Please note that all values here are machine-learned estimates of the indicated method's results, not actual calculations or measurements. Some random noise has been added.

This section concerns a single tungsten interstitial at the interface of Si(110) with an overlayer of Mo₃Ga (relaxed from COD 4003990) (remark: an idealized interface), whose minimum segregation energy (interface minus semiconductor interior, at the most favourable site) in estimated r2SCAN is about -2.9 eV.
The predicted energy of segregation (dopant at the optimal interface site minus dopant in the semiconductor) for tungsten at an interstitial site in the interfacial region of Pt₃Sn/Ge(110) (remark: an idealized interface), using estimated r2SCAN, is -3.8 eV.
Next is carbon occupying one Si site at the plane of contact between HfGe and Si(100) (remark: an idealized interface), where estimated r2SCAN puts the segregation energy (minimum dopant energy over interface sites minus its energy within the semiconductor) at -1.1 eV.
For an interstitial sulfur atom located at the Si(100)/Rh boundary (remark: an idealized interface), we find the estimated r2SCAN interfacial dopant segregation energy to be -2.1 eV.
